Compound; Symmetry; System; Method; Remark; Result
In2Au4Fe; #65; -; ML-r2SCAN; -; plasma frequency 5.00 eV
interface between ScAs and CdZnTe2(001); -; -; ML-r2SCAN; -; interface energy 0.44 J/m²
β-Ga2O3–β-Al0.75In0.5Ga0.75O3 heterointerface on a (−201) β-Al0.5In0.5GaO3 substrate; -; -; an ML model of a dielectric-dependent hybrid + SOC; this method failed a lab check; electron barrier from the first layer into the second 0.38 eV
VCrF5; #15; (110) surface; ML-r2SCAN+U; -; surface energy 0.57 J/m²
sodium molybdate (Na2MoO4); #227; (100) surface; ML-r2SCAN; -; ionization potential 6.71 eV
La2Ti4Zn3Al; P-4m2; -; ML-r2SCAN; -; predicted band gap 0.00 eV
Sm3InO; Pm-3m; (100) surface; an ML model of the study of adsorption in HSE06+D4 (starting from r2SCAN's structures); -; adsorption energy of CO by HSE06+D4 -2.68 eV
FeTiSi2; #71; (103) surface; ML-r2SCAN; -; work function 4.38 eV
AuSiPS; #160; -; ML-HSE06+D3; -; predicted band gap 1.20 eV
CaAl2O(BO3)2; R-3c; neutral B vacancy, B-rich; ML-r2SCAN; -; defect formation energy 10.50 eV
a-Si0.56Ta0.27Hf0.17O2.13; -; -; ML-r2SCAN+rVV10; a learned potential made the glass; formation energy -3.07 eV/atom
amorphous scandium aluminum strontium oxynitride (Al/(Sc+Al+Sr) = 0.37, Sr/(Sc+Al+Sr) = 0.15, N/(N+O) = 0.12); -; -; ML-r2SCAN; a learned potential made the glass; static dielectric constant 14.6
C9H11Cl2NO2; C2/m; -; ML-r2SCAN+rVV10; -; hole mass 7.5 m_e
CuRhNb14; #65; -; ML-r2SCAN; -; plasma frequency 5.02 eV
cubic InAs(110) on top of rhombohedral Bi2Te2S(0001); -; -; ML-r2SCAN+rVV10 with HSE06 band edges; -; valence offset (film less substrate) 0.45 eV
crystalline NbTaC2 gate electrode on a-HfO2; -; -; ML-r2SCAN; a learned potential made the glass; unrelaxed work of separation 1.80 J/m²
Tl in Cu at 900 K; -; -; ML-r2SCAN; -; free energy of segregation to grain boundaries -0.72 eV
V2CH; #156; -; ML-PBEsol; -; resistivity at 300 K 10.3 μΩ cm
a-Si0.59B0.35Zr0.06O1.82; -; -; ML-r2SCAN with HSE06's shift; "a learned potential made the glass; this method failed a lab check"; predicted Tauc gap 6.47 eV
Ir3MnMg2; #166; -; ML-r2SCAN; -; plasma frequency 3.23 eV
a-Te0.6Sb0.23Se0.12Ga0.05; -; -; ML-r2SCAN+D3; a learned potential made the glass; formation energy -0.04 eV/atom
β-Al0.5In0.25Ga1.25O3/β-Al1.25Ga0.75O3 on β-Ga2O3(001); -; -; an ML model of a dielectric-dependent hybrid + SOC; this method failed a lab check; electron barrier from the first layer into the second 0.90 eV
P63/mmc YCuO2(11-20) on I4/mmm BaO2(001); -; -; ML-r2SCAN+rVV10 with HSE06 band edges; -; valence offset (film less substrate) 1.06 eV
K0.5Ag0.5Ta0.75Nb0.25O3–Ba0.5Sr0.5ZrO3 heterointerface on a (001) NdScO3 substrate; -; -; an ML model of a dielectric-dependent hybrid + SOC; this method failed a lab check; hole barrier from the first layer into the second 0.64 eV
IrBaGe; #198; -; ML-r2SCAN; -; energy of formation -0.65 eV per atom
AlPd2Fe3; #123; (001) surface; ML-r2SCAN; -; work function 4.36 eV
SnFeMgLaS6; #7; -; ML-r2SCAN+U and HSE06; -; static permittivity 14.9
FeMg3SiGe; #123; -; ML-r2SCAN; -; predicted band gap 0.00 eV
Ta(110) on LaAlO3(10−14) (rhombohedral perovskite type); -; -; ML-r2SCAN+rVV10 with HSE06 band edges; -; electron barrier 1.11 eV
a-Si0.49Ta0.33La0.18O2.08; -; -; an ML model of a learned potential; -; density 4.75 g/cm³
hexagonal In2Se3(10-10) on top of cubic CdS(110); -; -; ML-r2SCAN+rVV10 with HSE06 band edges; -; valence offset (film less substrate) 0.47 eV
GaNiY; #62; -; ML-r2SCAN; without LO-TO splitting; top optical phonon 220 cm⁻¹